These calculated values have been blurred a little, so none is exact

- wurtzite GaN (space group P63mc), complex of substitutional C on the Ga site and interstitial N at nearest-neighbour separation: approximate HSE06 transition level below conduction band (+2/+1) 1.89 eV
- hafnon, HfSiO4, La substituting for Hf beside an Al atom occupying a Si site: approximate HSE06 (remark: Al_Si–La_Hf can rearrange into a lower defect) transition level below conduction band (-1/-2) 5.74 eV
- monoclinic HfO2, substitutional C on the O site immediately neighbouring a single La atom replacing Hf: approximate HSE06 +2/0 transition level relative to the CBM (downward) 2.3 eV
- bixbyite Sc2O3, 1NN complex of one H atom in an interstitial position with an empty O lattice site: approximate HSE06 (remark: the atom fills the vacancy) E_C − ε(+1/0) 0.66 eV
- silicon, interstitial F atom directly beside a single Au atom replacing Si: approximate HSE06 +2/+1 transition level relative to the CBM (downward) 1.37 eV
- zinc-blende SiGe (space group F-43m), empty Ge lattice site paired with a single Ge vacancy at nearest-neighbour distance, an ordered alloy: approximate HSE06 (remark: v_Ge–v_Ge(0) can rearrange into a lower defect; v_Ge–v_Ge(-1) can rearrange into a lower defect) CBM-referenced depth of ε(0/-1) 0.79 eV